Estimates, from a fitted model

For each compound: ML-estimated modulus of compression [GPa]; ML-estimated formation enthalpy per atom [eV/atom]; ML-estimated volume per atom [Å³ per atom]
NiC2 (Pa-3) | 244 0.36 8.13
Bi2Se2O | 62 -0.65 23.9
CsV0.99Ge0.01I3 | 15.5 -1.2 38.8
MnTi4Cu3O12 | 200 -2.4 10.06
CeS2SiC | 65 -1.2 19.54
Au0.06Pd0.94Te2 | 64 -0.30 24.1
EuIr2Ru | 189 -0.31 17.13
AlNNbZr | 175 -1.1 14.85
ZnCd3Ga2Se7 | 44.4 -0.72 25.5
Pb3As4 | 38.4 -0.04 26.5
Pr3Cr4As10 | 91 -0.74 19.63
HoP12Rh4 | 167 -0.71 15.51
GeRu3 | 262 -0.09 13.72
FeSi8 | 123 -0.11 14.94
MgCu3(IrO3)2 | 167 -1.1 11.64
monoclinic Sn3S(TeS3)3 (C2/m) | 30.6 -0.27 24.7
CaC2N2O2 | 59 -1.3 11.25
cubic Tl1.24Cd0.76Mn2O7 (Fd-3m) | 194 -1.5 11.27
NaSm3Sc3AlO11 | 156 -3.7 12.45
BaZnO3 | 97 -1.9 14.13
monoclinic Nd2Ge4CN6 (P2_1/c) | 112 -0.64 14.18
SrIr(PO4)2 | 72 -2.3 12.61
rhombohedral Co12P5 (R3) | 197 -0.46 11.01
Nd2DyNbFe2O10 | 161 -3.0 12.57